Estimated by a model fitted to DFT

platinum dioxide (010) [Pnnm] deposited on calcium titanate (100) [Pnma]; estimated r2SCAN+rVV10; separation work 1.9 J/m2
Al-terminated titanium aluminum carbide 312 (0001) covered by aluminum(111); estimated r2SCAN+rVV10 (remark: this method has passed no lab check, and failed one on pairs that react); ideal work of separation (W_sep) 2.2 J/m2
platinum manganese (110) [P4/mmm] deposited on NbAu₂(10-10) [P6/mmm]; estimated r2SCAN+rVV10; separation work 4.1 J/m2
Ti-terminated Ti₂AlC(0001) covered by strontium(111); estimated r2SCAN+rVV10 (remark: this method has passed no lab check, and failed one on pairs that react); ideal work of separation (W_sep) 1.9 J/m2
corundum-type gallium oxide (11−20) covered by titanium nitride (001); estimated r2SCAN+rVV10 (remark: this method failed a lab check: a work of adhesion's change between two substrates); ideal work of separation (W_sep) 1.6 J/m2
R-3m Ti8C5(01-12) on Fm-3m ErSb(100); estimated r2SCAN+rVV10; separation work 2.3 J/m2
Ga₂AsP(100) [P-4m2] [zincblende (110)] deposited on gold(III) oxide (110) [Fdd2]; estimated r2SCAN+rVV10; separation work 3.4 J/m2
I-4 Ni3P(100) on Immm RbO(001); estimated r2SCAN+rVV10 (remark: this method failed a lab check: work of separation); separation work 0.5 J/m2
YZn(100) [Pm-3m] deposited on tungsten(100) [Im-3m]; estimated r2SCAN+rVV10; separation work 4 J/m2
dimolybdenum boride (001) [I4/mcm] deposited on bismuth(0001) [R-3m]; estimated r2SCAN+rVV10; separation work 2 J/m2
ThNi₂(10-10) [P6/mmm] deposited on bismuth oxytelluride (101) [I4/mmm]; estimated r2SCAN+rVV10 (remark: this method failed a lab check: work of separation); separation work 2.1 J/m2
I41md NbAs(001) on P-6m2 MoP(10-11); estimated r2SCAN+rVV10; separation work 4.5 J/m2
YGe(001) [Cmcm] deposited on ruthenium(10-10) [P6₃/mmc]; estimated r2SCAN+rVV10; separation work 3.4 J/m2
dimolybdenum nitride (001) [I4₁/amd] deposited on beryllium(10-11) [P6₃/mmc]; estimated r2SCAN+rVV10; separation work 3.3 J/m2
lithium aluminate (100) covered by gallium(010); estimated r2SCAN+rVV10 (remark: this method failed a lab check: a work of adhesion's change between two substrates); ideal work of separation (W_sep) 0.3 J/m2
nickel germanide (101) [Pnma] deposited on nickel arsenide (10-10) [P6₃/mmc]; estimated r2SCAN+rVV10; separation work 2.2 J/m2